ML-r²SCAN with HSE06 band edges gives C_H in C3H7O8Yb (space group P-1) (at the allowed chemical potentials that minimize its formation energy) (remark: further charges may be stable) a defect formation enthalpy with the Fermi energy at midgap of 1.60 eV. an ML model of the study of a defect (r²SCAN+rVV10, against HSE06's band edges) gives interstitial H in Cu2In2Te3S (space group C2) (remark: further charges may be stable) an E_form (mid-gap Fermi level, growth conditions favoring the defect) of 1.71 eV. an ML model of the study of a defect (r²SCAN, against HSE06's band edges) predicts that As_i in La3In5O12 (lanthanum indium oxide) (space group Ia-3d) (remark: further charges may be stable) has an E_form (mid-gap Fermi level, growth conditions favoring the defect) of 1.98 eV. an ML model of the study of a defect (r²SCAN, against HSE06's band edges) gives interstitial Cl in Ca2GeO4 (space group I4/mmm) (remark: further charges may be stable) an E_form (mid-gap Fermi level, growth conditions favoring the defect) of 5.10 eV. ML-r²SCAN with HSE06 band edges gives Cl_O in Sb9BrCl2O12 (space group P2/c) (at the allowed chemical potentials that minimize its formation energy) (remark: further charges may be stable) a defect formation enthalpy with the Fermi energy at midgap of 1.04 eV. ML-r²SCAN+rVV10 with HSE06 band edges gives K_Ba in BaTe (barium telluride) (space group Fm-3m) (at the allowed chemical potentials that minimize its formation energy) (remark: further charges may be stable) a defect formation enthalpy with the Fermi energy at midgap of -0.03 eV. ML-r²SCAN with HSE06 band edges predicts that Er_Sr in SrZn3O4 (strontium zinc oxide) (space group Pmn21) (at the allowed chemical potentials that minimize its formation energy) (remark: further charges may be stable) has a defect formation enthalpy with the Fermi energy at midgap of -0.73 eV. ML-r²SCAN with HSE06 band edges gives V_As in Sr3BO3As (space group P63/mmc) (at the allowed chemical potentials that minimize its formation energy) (remark: further charges may be stable) a defect formation enthalpy with the Fermi energy at midgap of 1.18 eV. ML-r²SCAN with HSE06 band edges gives Rh_Al in SrAl2O4 (strontium aluminum oxide) (space group P63) (at the allowed chemical potentials that minimize its formation energy) (remark: further charges may be stable) a defect formation enthalpy with the Fermi energy at midgap of 2.03 eV. ML-r²SCAN+rVV10 with HSE06 band edges predicts that V_Pa in Na2Ag2PaTe4 (sodium silver protactinium telluride) (space group C2/m) (at the allowed chemical potentials that minimize its formation energy) (remark: further charges may be stable) has a defect formation enthalpy with the Fermi energy at midgap of 1.21 eV. an ML model of the study of a defect (r²SCAN+rVV10, against HSE06's band edges, with one trapped carrier's self-interaction removed) gives Sn_As in TaBa3As3O (space group Pnma) (remark: further charges may be stable) an E_form (mid-gap Fermi level, growth conditions favoring the defect) of 1.36 eV. ML-r²SCAN+rVV10 with HSE06 band edges gives V_Te in GeSiTe3 (space group P21/c) (at the allowed chemical potentials that minimize its formation energy) (remark: further charges may be stable) a defect formation enthalpy with the Fermi energy at midgap of 1.43 eV. an ML model of the study of a defect (r²SCAN, against HSE06's band edges, with one trapped carrier's self-interaction removed) gives Se_S in Ca3PbS4 (calcium lead sulfide) (space group P21/m) (remark: further charges may be stable) an E_form (mid-gap Fermi level, growth conditions favoring the defect) of 0.14 eV. ML-r²SCAN with HSE06 band edges predicts that Al_N in wurtzite-derived Mg2PN3 (at the allowed chemical potentials that minimize its formation energy) (remark: further charges may be stable) has a defect formation enthalpy with the Fermi energy at midgap of 7.80 eV. ML-r²SCAN with HSE06 band edges predicts that Mg_Ga in delta-Ga2O3 (at the allowed chemical potentials that minimize its formation energy) (remark: further charges may be stable) has a defect formation enthalpy with the Fermi energy at midgap of 0.87 eV. ML-r²SCAN with HSE06 band edges gives Al on H's site in C18H22NiO14 (space group P-1) (in the growth that favours it most) (remark: further charges may be stable) a defect formation enthalpy with the Fermi energy at midgap of 4.28 eV. an ML model of the study of a defect (r²SCAN, against HSE06's band edges) predicts that Fe_i in InP (indium phosphide) (space group F-43m) (remark: further charges may be stable) has an E_form (mid-gap Fermi level, growth conditions favoring the defect) of 2.14 eV. an ML model of the study of a defect (r²SCAN, against HSE06's band edges, with one trapped carrier's self-interaction removed) gives Te_I in Li6NI3 (space group I4/m) (remark: further charges may be stable) an E_form (mid-gap Fermi level, growth conditions favoring the defect) of 0.60 eV. ML-r²SCAN with HSE06 band edges predicts that Ni_Cu in Cu3NbS4 (copper niobium sulfide) (space group P-43m) (at the allowed chemical potentials that minimize its formation energy) (remark: further charges may be stable) has a defect formation enthalpy with the Fermi energy at midgap of 0.52 eV. ML-r²SCAN+rVV10 with HSE06 band edges predicts that V_Na in Na2PmGaTe4 (sodium promethium gallium telluride) (space group Cmmm) (at the allowed chemical potentials that minimize its formation energy) (remark: further charges may be stable) has a defect formation enthalpy with the Fermi energy at midgap of 0.71 eV. an ML model of the study of a defect (r²SCAN, against HSE06's band edges) predicts that As_P in CoBePSe (space group R3m) (remark: further charges may be stable) has an E_form (mid-gap Fermi level, growth conditions favoring the defect) of 0.04 eV. ML-r²SCAN with HSE06 band edges predicts that Co_Si in Zn2BaSi2O7 (space group Cmcm) (at the allowed chemical potentials that minimize its formation energy) (remark: further charges may be stable) has a defect formation enthalpy with the Fermi energy at midgap of 1.51 eV. ML-r²SCAN+rVV10 with HSE06 band edges predicts that Sb_Te in Nb2SiTe4 (space group P21/c) (at the allowed chemical potentials that minimize its formation energy) (remark: further charges may be stable) has a defect formation enthalpy with the Fermi energy at midgap of 0.54 eV. ML-r²SCAN with HSE06 band edges gives La_i in LaGdO3 (lanthanum gadolinium oxide) (space group P3m1) (at the allowed chemical potentials that minimize its formation energy) (remark: further charges may be stable) a defect formation enthalpy with the Fermi energy at midgap of 0.93 eV.